# Values estimated by a neural network for possibly hypothetical materials (not simulated directly)

crystal, space group, case, functional, work function [eV]
Y3ZnC2, P63/mmc, (10-10) surface, ML-r2SCAN+rVV10, 2.90